{"compound": "LiCaAs", "space_group": "P-1", "method": "ML-r2SCAN+rVV10", "phonon contribution to the Helmholtz free energy (T = 200 K) [meV per atom]": 21.1}
{"compound": "CaFeP2O7", "space_group": "P-1", "method": "ML-r2SCAN+U", "phonon contribution to the Helmholtz free energy (T = 200 K) [meV per atom]": 80.0}
{"compound": "As2O5", "space_group": "Cm", "method": "ML-DFT (r2SCAN)", "phonon contribution to the Helmholtz free energy (T = 200 K) [meV per atom]": 74.0}
{"compound": "V2MgS6", "space_group": "C2/m", "method": "ML-r2SCAN+rVV10", "phonon contribution to the Helmholtz free energy (T = 200 K) [meV per atom]": 32.0}